formula; symmetry; theory; energy at which direct absorption first reaches 1 per micrometre [eV]
Cu4TiSe4; No. 121; ML-r²SCAN+rVV10 shifted to the HSE06 gap; 2.38